Surrogate-model predictions

Calculations on a defect pair of copper at the gallium position and strontium at the gallium position in zinc-blende GaAs with ML-predicted DFT-HSE06 (remark: shallow levels aren't counted) yield a transition level below conduction band (+1/0) of 1.31 eV.

Calculations on a defect pair of zinc at the germanium position and interstitial fluorine in hexagonal GeO₂ with ML-predicted DFT-HSE06 (remark: shallow levels aren't counted) yield a transition level below conduction band (0/-1) of 3.75 eV.

Calculations on interstitial Fe next to interstitial N in 4H-SiC in P63mc with ML-estimated DFT-HSE06 (remark: shallow levels aren't counted) yield a transition level below conduction band (+2/+1) of 2.86 eV.

With surrogate DFT-HSE06, we obtain for a defect pair of iron at the boron position and silicon at the boron position in hexagonal BN (remark: shallow levels aren't counted) a transition level below conduction band (-1/-2) of 1 eV.